Rough figures, taken from calculations and perturbed at random

formula  symmetry  case  functional  remark  result
β-Ga2O3  C2/m  N_O-Si_Ga complex  approximate HSE06  -  +1/0 transition level relative to the CBM (downward) 2.58 eV
wurtzite GaN  -  nearest-neighbor pair of C replacing a N atom and Al substituting for Ga  approximate HSE06  -  ε(0/-1) measured down from the conduction band edge 2.28 eV
hexagonal La2O3  -  nearest-neighbour pair of Y occupying one La site and Sr on the La sublattice  approximate HSE06  -  0/-1 transition level relative to the CBM (downward) 4.17 eV
Hf0.5Zr0.5O2 in hafnia's polar orthorhombic form, with Hf and Zr in alternate (001) planes  -  Mg on Hf's site  approximate HSE06  the host may rearrange around Mg_Hf(0)  CBM-referenced depth of ε(0/-1) 5.02 eV
baddeleyite (ZrO2)  -  Y at a site normally held by Zr in the first coordination shell of the Hf_Zr substitutional defect  approximate HSE06  -  charge transition level (0/-1) below the conduction band minimum 4.58 eV
alpha-quartz GeO2  P3121  Al_Ge-F_O complex  approximate HSE06  Al_Ge–F_O(-2) is lower with its parts further apart  ε(0/-2) measured down from the conduction band edge 0.3 eV
rock-salt MgO  -  nitrogen substituting for oxygen next to a V_Mg vacancy  approximate HSE06  N_O–v_Mg(+3) can rearrange into a lower defect; N_O–v_Mg can rearrange into a lower defect  +3/+1 thermodynamic level below the CBM 5.32 eV
diamond cubic Si  Fd-3m  vacancy on the Si sublattice in the first coordination shell of a single Sn atom replacing Si  approximate HSE06  -  transition level below conduction band (+1/0) 1.12 eV
wurtzite BeO  -  oxygen vacancy paired with the oxygen vacancy  approximate HSE06  v_O–v_O(+4) may not be converged  CBM-referenced depth of ε(+4/+2) 7 eV
h-BN  -  silicon substituting for boron  approximate HSE06  -  +1/0 level below the conduction band minimum 2.09 eV
wurtzite AlN  -  C-on-N substitution with C at a site normally held by N as its nearest neighbour  approximate HSE06  C_N–C_N(+4) may not be converged; C_N–C_N(+3) may not be converged  transition level below conduction band (+4/+3) 4.91 eV